Surrogate-model predictions

Crystal & Symmetry & Case & Theory & Result \\
\hline
zinc-blende GaAs & F-43m & F_As-Hf_Ga complex & estimated HSE06 & pair binding energy at total charge +3 -0.2 eV \\
Hf0.5Zr0.5O2 in hafnia's polar orthorhombic form, with Hf and Zr in alternate (001) planes & - & Mg_Zr-Ti_Zr complex & surrogate HSE06 & fixed-charge binding energy (q = +2) 0.26 eV \\
α-Al2O3 & - & Na_i interstitial beside an extra, interstitial carbon atom & ML-HSE06 & stabilization energy of the pair in C_i(+2) + Na_i(+1) → C_i–Na_i(+3) -0.31 eV \\
bixbyite In2O3 & Ia-3 & Be_In-Na_In pair & surrogate HSE06 & binding energy of the complex formed via Be_In(-1) + Na_In(-2) → Be_In–Na_In(-3) -0.51 eV \\
monoclinic ZrO2 & - & nearest-neighbour configuration of the Co interstitial and the F_O substitutional defect & ML-estimated HSE06 & binding energy of the +3 complex -0.39 eV \\
beta-Si3N4 & - & complex of Ga in place of one Si atom and a H interstitial & ML-estimated HSE06 & binding energy (positive if they attract) (between neutral defects) 4.39 eV \\
monoclinic HfO2 & P21/c & Ta on Hf's site next to W on Hf's site & ML-estimated HSE06 & Fermi-level-dependent binding energy at mid-gap -0.12 eV \\
wurtzite GaN & - & N vacancy beside a Na_Ga substitution & estimated HSE06 & binding energy (positive if they attract) (between neutral defects) 4.78 eV \\
anatase TiO2 & - & B_Ti substitution next to substitutional La on the Ti sublattice & surrogate HSE06 & fixed-charge binding energy for B_Ti(-1) + La_Ti(-1) → B_Ti–La_Ti(-2) 0.53 eV \\
hexagonal GeO2 & - & nearest-neighbor pair of a Mo_Ge substitution and a Lu atom occupying a Ge site & ML-HSE06 & reaction energy gain for Lu_Ge(0) + Mo_Ge(+2) → Lu_Ge–Mo_Ge(+2) 0.77 eV \\
3C-SiC & - & Cl on C's site next to Se on C's site & ML-HSE06 & binding energy of the complex formed via Cl_C(+2) + Se_C(+2) → Cl_C–Se_C(+4) -1.64 eV \\
hexagonal La2O3 & - & nearest-neighbour configuration of Lu on the La sublattice and the Si-on-O substitution & surrogate HSE06 & binding energy (positive if they attract) (Lu_La(0) + Si_O(0) → Lu_La–Si_O(0)) 0.59 eV \\